These calculated values have been blurred a little, so none is exact.

For reference, the approximate HSE06 hybrid DFT E_bind ((Br_{Te}-V_{Cd})¹⁺ formed from Br_{Te}¹⁺ + V_{Cd}⁰, energy released on pairing) for the vacancy-bromine pair (V_{Cd}–Br_{Te}) in zinc-blende CdTe is about 0.49 eV.
For the phosphorus-phosphorus pair (P_{Si}–P_{Si}) in zircon-type HfSiO4 (remark: some electrons of P_Si–P_Si(-4) may be the host's own; P_Si–P_Si(-4) may not be converged), we find the approximate HSE06 hybrid DFT metastable transition level (3-/4-) below Ec to be about 1.47 eV.
Method: approximate HSE06 hybrid DFT; property: double acceptor level (1-/2-) above Ev; structure: Si on Hf's site next to Ta on Hf's site in monoclinic HfO2 (P21/c) (remark: some electrons of Si_Hf–Ta_Hf(-2) may be the host's own); value: 4.7 eV.
[approximate r2SCAN meta-GGA] The Em in the (0 0 1) plane for interstitial titanium (Ti_{i}) diffusion in hexagonal WSe2 (tungsten selenide) (P6_3/mmc, bulk 2H, singly positive, unpaired electrons: 3) is 0.59 eV.
Question: For the yttrium-barium pair (Y_{Hf}–Ba_{Hf}) in monoclinic HfO2 (P2_1/c) (remark: Ba_Hf–Y_Hf(-1) has rearranged away from the named sites; the host may rearrange around Ba_Hf–Y_Hf(-1)), what is the metastable double acceptor level (1-/2-) below Ec in approximate HSE06 hybrid DFT? Answer: 3.72 eV.
Approximate r2SCAN meta-GGA predicts the Em in the (0 0 1) plane for interstitial iron (Fe_{i}) diffusion in hexagonal BeO (beryllium oxide) (P6_3mc, wurtzite, net charge 0, unpaired electrons: 2) to be about 0.38 eV.
The approximate r2SCAN meta-GGA result for the migration barrier ΔEm in all three dimensions (upper limit) of interstitial platinum (Pt_{i}) diffusion in monoclinic ordered Hf0.5Zr0.5O2 (Pc, ordered ferroelectric, net charge 0) is about 2.27 eV.
In the approximate HSE06 hybrid DFT description of the fluorine-phosphorus pair (F_{i}–P_{Ge}) in zinc-blende Si0.5Ge0.5 (compositionally ordered alloy) (remark: F_i can rearrange into a lower defect), the E_bind (neutral defects, energy released on pairing) is 1.65 eV.
